Q: What does ML-HSE06, of the electrons alone, at long wavelengths give for LaTbGaCrSe6 [P21]?
A: The refractive index is 3.01.

Q: What does ML-HSE06 give for La2PoF4 [R-3m]?
A: The refractive index is 2.18.

Task: estimate the ML-HSE06 result for CoInWO6 [P312].
Answer: refractive index 2.29

Q: What does ML-r2SCANh, of the electrons alone, at long wavelengths give for AcZrGa3Bi2O13 [I41md]?
A: The refractive index is 2.15.

Task: estimate the ML-HSE06 result for Sr2YNbO6 [Fm-3m].
Answer: refractive index 1.98

Q: What does ML-HSE06 give for Ba2NdYP2O10 [P1]?
A: The refractive index is 1.76.

Task: estimate the ML-r2SCAN result for Ba6Zr2RuO11 [Pc].
Answer: refractive index 2.19

Task: estimate the ML-r2SCAN+U and HSE06 result for Li3Mg2Ni2RuO8 [Fmm2].
Answer: refractive index 2.18